Estimated by a model fitted to DFT

Formula & Theory & Remark & Work of separation [J/m²] \\
\hline
Pm-3m BaZrO3(110) on Fm-3m CdF2(110) & ML-r²SCAN+rVV10 & - & 1.64 \\
Cu$_2$CdSiS$_4$(010) covered by LiGa(110) & ML-r²SCAN+rVV10 & this method failed a lab check: work of separation & 0.93 \\
Ta$_3$Al$_2$C(110) covered by MnPt(110) & ML-r²SCAN+rVV10 & - & 3.67 \\
Ti$_3$B$_4$(001) covered by Ti$_2$AlN(10-10) & ML-r²SCAN+rVV10 & - & 2.64 \\
ZnGa$_2$Se$_4$(100) covered by rhombohedral LaAlO$_3$(01-12) & ML-r²SCAN+rVV10 & - & 0.35 \\
AlSb(111)A covered by Ni$_3$Ge(111) & ML-r²SCAN+rVV10 & this method failed a lab check: work of separation & 1.93 \\
Cr(110)/WSi$_2$(001) & ML-r²SCAN+rVV10 & this method has passed no lab check, and failed one on pairs that react & 4.01 \\
Pb(111) covered by ThNi$_2$(10-10) & ML-r²SCAN+rVV10 & - & 2.43 \\
Pd(110) covered by Ca(111) & ML-r²SCAN+rVV10 & - & 3.75 \\
4H SiC(10-10) covered by AgGaSe$_2$(103) & ML-r²SCAN+rVV10 & - & 2.22 \\
GaAs(110) covered by Re(0001) & ML-r²SCAN+rVV10 & this method failed a lab check: work of separation & 2.61 \\
La(111)/HfGeO$_4$(112) & ML-r²SCAN+rVV10 & this method failed a lab check: a work of adhesion's change between two substrates & 2.84 \\
HfSi$_2$(010) covered by PdHg(101) & ML-r²SCAN+rVV10 & - & 2.73 \\
PrPt$_2$(111) covered by HoTl(110) & ML-r²SCAN+rVV10 & - & 2.8 \\
Zr(10-10) covered by Ti$_2$AlN(10-10) & ML-r²SCAN+rVV10 & - & 2.83 \\
MgIn$_2$S$_4$(100) covered by ZnGa$_2$Se$_4$(100) & ML-r²SCAN+rVV10 & - & 0.39 \\
Ce(111)/N-terminated tungsten carbide-structured TaN(0001) & ML-r²SCAN+rVV10 & this method has passed no lab check, and failed one on pairs that react & 5.56 \\
CuSbS$_2$(001) covered by CuSe$_2$(101) & ML-r²SCAN+rVV10 & this method failed a lab check: work of separation & 0.46 \\
Cmcm TaB(010) on P21/c MoO2(100) & ML-r²SCAN+rVV10 & - & 3.4 \\
I4/mcm W5Si3(100) on P6/mmm YGa2(11-20) & ML-r²SCAN+rVV10 & - & 2.45 \\
LaCd(100) covered by Li(110) & ML-r²SCAN+rVV10 & - & 1.4 \\
W$_5$Si$_3$(100) covered by MoC(11-20) & ML-r²SCAN+rVV10 & - & 2.87 \\
monoclinic HfO$_2$(11-1) covered by VB$_2$(10-12) & ML-r²SCAN+rVV10 & this method failed a lab check: work of separation & 1.87 \\
La$_2$Zr$_2$O$_7$(110) covered by Cu$_3$VS$_4$(110) & ML-r²SCAN+rVV10 & - & 0.79 \\